Predictions of a model fitted to DFT for known or invented materials (not calculations).

- film of rock-salt NbN(100) on trigonal SiO2(01-11): ML-r2SCAN+rVV10 with HSE06 band edges (remark: this method failed a lab check) electron barrier 3.04 eV
- WRh3 on InGaAs2(110): ML-r2SCAN meta-GGA interface energy 0.70 J/m²
- cubic SrTiO3(100)/orthorhombic MoO3(100) junction: ML-r2SCAN+rVV10 with HSE06 band edges valence offset (film less substrate) 2.26 eV
- La2WN4 (Pnma): ML-r2SCAN, quasi-harmonic to first order mean linear thermal expansion at 300 K by r2SCAN 7.8 10⁻⁶/K
- monolayer ZrS2 on In(001): ML-r2SCAN+rVV10 unrelaxed work of separation 0.53 J/m²
- glassy Hf–Al–O–N (32.3 at.% Hf, 4.8 at.% Al, 44.6 at.% O and 18.2 at.% N): ML-r2SCAN meta-GGA (remark: a learned potential made the glass) static dielectric constant 21.3
- Sc4Co3Pd16 (P4/mmm): ML-r2SCAN meta-GGA bulk modulus 162 GPa
- glassy Si–Al–O–N (22.1 at.% Si, 18.1 at.% Al, 36.5 at.% O and 23.3 at.% N): ML-r2SCAN meta-GGA (remark: a learned potential made the glass) formation energy -2.20 eV/atom
- Ge3Bi3Sb3Pb3O22 (P312): ML-r2SCAN meta-GGA formation energy -1.54 eV/atom
- Al0.8125Ga0.1875P/Al0.0625Ga0.9375As (substrate: Al0.375Ga0.625P(001)): ML-HSE06 + SOC (remark: this method failed a lab check) electron barrier from the first layer into the second 0.42 eV
- Cs2HgGeSe2S2 (Pmn21): ML-HSE06 hybrid DFT estimated band gap 2.71 eV
- glassy Na19B14.5Si11.8O54.8: ML-r2SCAN meta-GGA (remark: a learned potential made the glass) static dielectric constant 5.50
- NiHfF6 (R-3m): ML-HSE06 hybrid DFT electronic permittivity 2.13
- Nb4SiS4 (I4/mcm), (001) face: ML-RPBE adsorption energy of H by RPBE 0.39 eV
- Sc3Al3Ge4O12F2 (P-1): ML-r2SCAN meta-GGA mean electron effective mass 1.66 m_e
- BaAuN (P4/nmm): ML-r2SCAN+rVV10 formation energy -0.54 eV/atom
- Os3Ir (Amm2), (100) face: ML-r2SCAN meta-GGA adsorption energy of H by r2SCAN -0.78 eV
- Sr3GaAg4Pt2 (P-1): ML-r2SCAN meta-GGA formation energy -0.48 eV/atom
- Ba6In6SiO17 (Pbca): ML-r2SCAN meta-GGA mean electron effective mass 0.39 m_e
- Ba3AlO3NHF (Cmce): ML-r2SCAN+rVV10 formation energy -2.71 eV/atom
- cubic CaS(100)/tetragonal Zn3P2(100): ML-r2SCAN+rVV10 (remark: this method failed a lab check) work of separation 0.64 J/m²
- glassy Si19.5Al13.7Y2.9O63.9: an ML model of a learned potential density 2.63 g/cm³
- KTa0.25Nb0.75O3/Sr0.5Ca0.5ZrO3 (substrate: BiInO3(001)): an ML model of a dielectric-dependent hybrid + SOC (remark: this method failed a lab check) hole barrier from the first layer into the second 0.70 eV
- Ti2GaSnC (R3m), (0001) face: ML-r2SCAN meta-GGA surface energy 0.96 J/m2